In0.5625Al0.3125Ga0.125As/InP on GaAs(001)
functional: ML-HSE06 + spin-orbit coupling
predicted Eg(In0.5625Al0.3125Ga0.125As): 1.13 eV